Machine-learning estimates, not calculations

{"compound": "Cu3Ge(001)/Zr(10-11) interface", "method": "estimated r2SCAN+rVV10", "work of separation [J m⁻²]": 3.28}